Estimates, from a fitted model

For each compound: ML-estimated band gap [eV]; ML-estimated atomic volume Ω [Å³ per atom]; ML-estimated shear modulus [GPa]
Cu3NaSn1.5Zr0.5O6, 2.37 13.19 40.0
ScGdS2.4Se0.6, 1.85 22.3 35.8
Fe0.95Mn0.05S, 0.80 16.07 32.8
V0.03Fe2.97P2O8, 2.98 11.51 42.9
Mo0.4W0.6S2, 2.03 17.80 41.0
Cs2KBiCl5.94Br0.06, 3.27 34.5 8.7
Pb0.98Sr0.02Se (space group Fm-3m), 0.26 28.9 26.3
Sn0.9Cs0.1O2, 3.59 12.98 80
Sn0.2Ge0.8O2 (space group P42/mnm), 4.30 9.80 129
LaMgAsO, 1.87 20.0 46.2
AgPS2O7, 4.21 13.79 14.1
Na2Zn0.06Cd0.94SnS4, 2.54 26.0 9.6
Li2In2Se5, 2.03 24.9 15.1
Ga1.18Fe0.82O3, 2.40 10.34 82
BaTaCdP3O8, 4.03 14.97 35.7
CsNaO, 2.85 21.7 12.3
SnNF, 2.63 13.29 68
H4VO4Cl, 2.97 11.32 12.7
Sb2P2S7, 2.27 24.6 11.9
O2SrZn2, 2.55 14.47 52
Ba6Li4Te3O17, 4.03 14.03 44.7
Cs1.4Rb0.6BeSn3Se8 (space group P212121), 2.05 31.6 10.1
Rb3TaTe3Se, 1.96 40.4 6.1
La2GeI1.8Mg0.2, 0.37 35.5 15.4